Output of a DFT surrogate for known or invented materials (not simulated directly).

1. Na4WSe4S(10-1) slab [P2_1, monoclinic]: ML-r2SCAN+D4 surface energy σ 0.2 J/m2
2. AuP4F12 [I-43m]: ML-r2SCAN+rVV10 ΔH_f -2.3 eV atom⁻¹
3. Zn15Sn14Sb21P11(0001) slab [R3, rhombohedral], from the bulk band edges: ML-hybrid DFT (HSE06) E_vac − E_VBM 4.7 eV
4. LuBO4(112) slab [I4_1/amd, tetragonal]: ML-DFT (r2SCAN) E_vac − E_VBM 6.7 eV
5. Ag2CdSnSe2S2 [Fmm2, orthorhombic]: ML-DFT (r2SCAN) (remark: without LO-TO splitting) maximum zone-center phonon frequency (no LO-TO splitting) 314 cm^-1
6. amorphous Si45Mg39Sr16 oxynitride with 6% N: ML-DFT (r2SCAN) (remark: a learned potential made the glass) energy of formation (E_form) -2.9 eV atom⁻¹
7. Co2Sc9 [P2_1/c, monoclinic]: ML-DFT (r2SCAN) (remark: without LO-TO splitting) maximum zone-center phonon frequency (no LO-TO splitting) 263 cm^-1
8. C23H12OS2 [C2]: ML-r2SCAN+rVV10 conduction-band effective mass 6 m_e
9. Ni (001)/Al-terminated Ta2AlC (0001) interface: ML-r2SCAN+rVV10 (remark: this method failed a lab check) W_sep 4.8 J/m2
10. ZnPdAs [I41md]: ML-r2SCAN+rVV10 bulk elastic modulus 114 GPa
11. amorphous Si79Al11Ta10 oxide: ML-DFT (r2SCAN) (remark: a learned potential made the glass) estimated band gap E_g including band-tail states 4.1 eV
12. Dy2SiI2 [R-3m, rhombohedral]: an ML model of a calculation of effective masses (r2SCAN on HSE06+D3's structure, without spin-orbit coupling) average hole effective mass 0.8 m_e